formula; space group; case; method; remark; result
Cu2MgO4; I4_1/a; C_O; ML-HSE06; further charges may be stable; (+/0) level relative to the valence band maximum 1.71 eV
amorphous Ba0.6Sc0.4N1.2 on GaN; -; -; ML-r2SCAN with hybrid band edges; "a learned potential made the glass; this method failed a lab check"; CBO (barrier for electrons) 0.36 eV
OsO2/AlN(0001) contact; -; -; ML-r2SCAN; -; specific interface energy γi -3.50 J/m2
1L WSe2 on a Pt(111) electrode; -; -; ML-r2SCAN+rVV10 with HSE06 band edges; this method failed a lab check; n-type SBH 1.17 eV
Zr2PI2; R3; -; ML-r2SCAN; -; formation energy from the elements -1.27 eV atom⁻¹
crystalline MoTc/amorphous HfO2; -; -; ML-r2SCAN; a learned potential made the glass; ideal work of separation with unrelaxed surfaces 2.55 J/m2
amorphous Sb54Al46 oxide; -; -; an ML model of a learned potential; -; ρ_mass 4.02 g cm⁻³
LiSn(NH2)3; P2_1/c; -; ML-r2SCAN and r2SCAN+rVV10; -; static relative permittivity 5.28
Zr4ScNbBi2; P2_13; -; ML-r2SCAN; -; elastic shear modulus 41.3 GPa
FeNb3N4; I4/mmm; (1 0 0) surface; ML-r2SCAN+rVV10; -; workfunction 3.24 eV
a-Y21.7Ga17.8Ti3.9O35.7N20.9; -; -; ML-r2SCAN; a learned potential made the glass; predicted E_gap (incl. tail states) 2.70 eV
Mg2HgTe3; Cc; -; ML-r2SCAN+rVV10; -; predicted energy band gap 1.70 eV
In0.8125Ga0.1875As0.625P0.375/In0.75Al0.25As0.1875P0.8125 heterojunction, pseudomorphic on GaAs0.125Sb0.875(001); -; -; ML-HSE06+SOC; this method failed a lab check; conduction-band offset (In0.75Al0.25As0.1875P0.8125 minus In0.8125Ga0.1875As0.625P0.375) 0.50 eV
Ga3Ag/amorphous ZrO2; -; -; ML-r2SCAN; "a learned potential made the glass; this method failed a lab check"; effective work function (EWF) 3.92 eV
RbSc3Zr4B12O2; P-6m2; (0001) surface; ML-r2SCAN; -; workfunction 2.44 eV
Li3Mn3Fe6Pb8F42; P2_1/m; -; ML-r2SCAN+U+rVV10 and HSE06; -; static relative permittivity 16.2
CrTaN2; P6_3/mmc; (10-11) surface; ML-PBEsol; -; workfunction 4.15 eV
amorphous arsenic-selenium-sulfur (11 at.% As, 82 at.% Se and 7 at.% S); -; -; ML-r2SCAN with HSE06's shift; "a learned potential made the glass; this method failed a lab check"; predicted optical band gap Eg from the Tauc plot 1.50 eV
Hf(0001) in contact with PbF2(111); -; -; ML-r2SCAN+rVV10; this method failed a lab check; ideal work of separation 2.34 J/m2
In0.125Al0.3125Ga0.5625As/Ge heterojunction, pseudomorphic on Ge(001); -; -; ML-HSE06+SOC; this method failed a lab check; conduction-band offset (Ge minus In0.125Al0.3125Ga0.5625As) -0.13 eV
amorphous gallium-germanium-sulfur (24 at.% Ga, 29 at.% Ge and 47 at.% S); -; -; an ML model of a learned potential; -; ρ_mass 3.69 g cm⁻³
Ba2HoInO5; Cmc2_1; (0 1 0) surface, from the bulk band edges; ML-r2SCAN+rVV10; 4f levels left out; ionization potential (IP) 5.68 eV
amorphous silicon-antimony-tellurium-sulfur (7 at.% Si, 16 at.% Sb, 48 at.% Te and 29 at.% S); -; -; ML-HSE06; a learned potential made the glass; predicted gap without tail states 1.52 eV
MgS(100) [Fm-3m]/InPO4(011) [Cmcm] stack; -; -; ML-r2SCAN+rVV10 with HSE06 band edges; -; valence-band offset (MgS minus InPO4) 1.86 eV